Values estimated by a neural network for known or invented materials:

Compound	Symmetry	Theory	Imaginary part of the interband dielectric function at 1.5 eV
La₂Mg₃Ni₃Ge₃	P6̄2m, No. 189	ML-r²SCAN	19